Surrogate-model predictions

surrogate HSE06 predicts that the nitrogen-scandium pair (N(i)–Sc(Hf)) in monoclinic hafnia (remark: shallow levels aren't counted) has a (2+/+) defect level above the top of the valence band of 1.41 eV.

surrogate HSE06 gives the antimony-beryllium pair (Sb(C)–Be(Si)) in 4H-silicon carbide in P6_3mc, #186 an association energy (energy cost of separating the pair) for Be(Si)× + Sb(C)•• -> (Be(Si)–Sb(C))•• of 3 eV.